ML-r2SCAN+rVV10 gives the (100) surface of SmLaS3 (Pnma) (remark: 4f levels left out) an ionization energy of 6.11 eV.